Crystal & Symmetry & System & Theory & Ionization potential [eV] \\
\hline
Cs2Se2O7 & P1 & (101) facet & ML-r²SCAN & 6.74 \\
ZrWO5 (zirconium tungsten oxide) & C2/c & (100) facet & ML-r²SCAN & 7.60 \\
tetraphosphorus trisulfide & Pnma & (010) facet & ML-r2SCAN+rVV10 & 6.36 \\
CuAgPS & Cc & (010) surface & ML-r2SCAN+rVV10 & 5.25 \\